rhombohedral CaCO₃(101̄4)/ferroelectric orthorhombic ZrO₂(100) heterostructure; ML-r2SCAN+rVV10 with HSE06 band edges; valence band offset of CaCO₃ with respect to ZrO₂ 0.26 eV
amorphous cobalt-lanthanum-boron (46 at.% Co, 19 at.% La and 35 at.% B); ML-r²SCAN (remark: a learned potential made the glass); mass density 7.06 g/cm³
a-Al–O–N (45.4 at.% Al, 27.9 at.% O and 26.8 at.% N); ML-r2SCAN with HSE06's shift (remark: a learned potential made the glass; this method failed a lab check); predicted Tauc gap 4.13 eV
Rb₂HfF₆ (P3̄1m, No. 162); ML-r²SCAN; shear elastic modulus 11.1 GPa
CaHfO₃ (Pnma, No. 62), Caᵢ; ML-r2SCAN with HSE06 band edges (remark: further charges may be stable); (+/0) thermodynamic transition level above the valence band edge 5.75 eV
CoLiPd₄ (C2/m, No. 12); ML-r²SCAN; unscreened plasma frequency 5.02 eV
Na₂W₂O₇(010) (Cmc2₁, No. 36); ML-r²SCAN; γ_surf 0.34 J/m2
ZrW₂O₈ (P3̄m1, No. 164); ML-optB86b-vdW; predicted band gap Eg 3.60 eV
amorphous V oxynitride with 34% N; ML-r2SCAN with HSE06's shift (remark: a learned potential made the glass; this method failed a lab check); predicted Tauc gap 3.02 eV
largely disordered IrTi on amorphous Al2O3 with 2 O/nm² between them; ML-r²SCAN (remark: a learned potential made the glass; this method failed a lab check); metal gate effective work function 4.29 eV
Cu alloyed with I (T = 850 K); ML-r²SCAN; grain boundary segregation free energy -1.26 eV
Cd₂GeSiAs₄ (I4̄, No. 82), N_{As}; ML-r2SCAN+rVV10 with HSE06 band edges (remark: further charges may be stable); (0/-) thermodynamic transition level above the valence band edge 0.89 eV
MgNb4O11 (P6322); ML-r²SCAN (remark: without LO-TO splitting); ω_max(Γ) 895 cm^-1
Yb2Zr3Ni3H7 (R-3m); ML-r²SCAN; shear elastic modulus 47.3 GPa
Al8Cd8Bi7Te8Se (R3m), Cd vacancy; ML-HSE (remark: further charges may be stable); (0/-) thermodynamic transition level above the valence band edge 0.14 eV
CsCl-type TbZn(111) on a cubic CaF₂(111) substrate; ML-r2SCAN+rVV10 with HSE06 band edges (remark: this method failed a lab check; 4f levels left out); n-type barrier height 1.94 eV
Zr₆GaSn(100) (Pm3̄, No. 200); ML-RPBE; adsorption energy of atomic hydrogen at the GGA-RPBE level -0.93 eV
amorphous arsenic-tellurium-sulfur (38 at.% As, 31 at.% Te and 31 at.% S); ML-r2SCAN+D3 (remark: a learned potential made the glass); formation energy per atom 0.03 eV per atom
N₂Co₂Ni₂SnGe(112) (P4̄m2, No. 115); ML-r²SCAN; ΔE_H* (r2SCAN) -0.61 eV
Na₆Ca₃Ta₂O₁₁ (Pmma, No. 51); ML-r²SCAN (remark: without LO-TO splitting); ω_max(Γ) 752 cm^-1
BaNd₂S₄ (Imma, No. 74); ML-r²SCAN; ΔEf -2.38 eV per atom
Ce₂SbSe₅Br (P2₁/c, No. 14); ML-HSE; predicted band gap Eg 2.21 eV
crystalline Nb₃VN₄/a-Al₂O₃ stack; ML-r²SCAN (remark: a learned potential made the glass); unrelaxed W_sep 1.40 J/m2
ZrTaNbCrSi₄N₁₂ (P1̄, No. 2), Nb_{Ta}; ML-DD-RSH-CAM (remark: further charges may be stable); (+/0) thermodynamic transition level above the valence band edge 0.29 eV
NaNbMoO₆ (Pbcn, No. 60); ML-r2SCANh; ε∞ 3.88
In₀.₆₂₅Al₀.₃₇₅As₀.₆₂₅Sb₀.₃₇₅/Zn₀.₇₅Mg₀.₂₅S₀.₁₂₅Te₀.₈₇₅ heterostructure (substrate: ZnTe(001)); ML-HSE06 + SOC (remark: this method failed a lab check); valence band offset of In₀.₆₂₅Al₀.₃₇₅As₀.₆₂₅Sb₀.₃₇₅ with respect to Zn₀.₇₅Mg₀.₂₅S₀.₁₂₅Te₀.₈₇₅ 0.51 eV
Mg₁₄Ti₁₁GaMo₆ (P3̄1m, No. 162), Mg/Ga site exchange, charge: 0; ML-r²SCAN; formation energy of a close antisite pair 0.34 eV
VSBr (Pmmn); ML-r2SCAN+rVV10; unscreened plasma frequency 0.93 eV
Ru₂B₃ contact to CdS(101̄0); ML-r²SCAN; interface energy 1.32 J/m2
Cs₃NdO₃ (C2/m, No. 12), N_{O}; an ML model of the study of a defect (r2SCAN+rVV10, against HSE06's band edges) (remark: further charges may be stable); defect formation energy at mid-gap under the most favorable growth conditions 2.26 eV
MgGeO3 (R-3), (0001) surface; ML-r2SCAN+U+rVV10; E_vac − E_VBM 5.87 eV
amorphous Sc/Hf-doped Al₂O₃ (12 cation % Sc and 8 cation % Hf); ML-r2SCAN+rVV10 (remark: a learned potential made the glass); mass density 3.92 g/cm³